{"compound": "a-N0.55Ca0.45 (mass density 2.910 g cm⁻³)", "method": "ML-r2SCAN+rVV10", "remark": "a learned potential made the glass", "formation energy [eV atom⁻¹]": -0.83}
{"compound": "ScGa2N3", "space_group": "I4/mmm", "method": "ML-r²SCAN", "effective mass of electrons [mₑ]": 0.31}